ML estimates for real and hypothetical materials (not first-principles results).

Sc2Zr(SeO3)2F2 in Cmce, (010) surface, from the bulk band edges | ML-HSE06 | valence band maximum below the vacuum level: 7.01 eV
YMg2Nb2P2S10 (11-1) surface in No. 4, from the bulk band edges | ML-r2SCAN | valence band maximum below the vacuum level: 5.14 eV
BaAl2Ge2O8 (0001) surface in No. 147, from the bulk band edges | ML-HSE06 | valence band maximum below the vacuum level: 6.33 eV
Ba6Mg3Fe5Mo3O24 (010) surface in No. 14, from the bulk band edges | ML-HSE06 | valence band maximum below the vacuum level: 4.50 eV
Ca2LaAgS4 (111) surface in No. 10, from the bulk band edges | ML-HSE06 | valence band maximum below the vacuum level: 5.03 eV
Hf2Pd2InAs (101) surface in No. 122, from the bulk band edges | ML-HSE06 | valence band maximum below the vacuum level: 4.31 eV
Sc10TaNb9O40 in C2, (100) surface, from the bulk band edges | ML-HSE06 | valence band maximum below the vacuum level: 7.92 eV
CsAuP (100) surface in No. 64, from the bulk band edges | ML-r2SCAN+rVV10 | valence band maximum below the vacuum level: 2.07 eV
CsYGeSe3 in P21/m, (001) surface, from the bulk band edges | ML-r2SCAN+rVV10 | valence band maximum below the vacuum level: 3.35 eV
GeP2Se4 (10-14) surface in No. 166, from the bulk band edges | ML-r2SCAN+rVV10 | valence band maximum below the vacuum level: 4.88 eV
ordered Ba0.5Sr0.25Ca0.25S (102) surface in No. 10, from the bulk band edges | ML-HSE06 | valence band maximum below the vacuum level: 4.91 eV
C7H6O4S in P21/c, (10-1) surface, from the bulk band edges | ML-HSE06 | valence band maximum below the vacuum level: 6.53 eV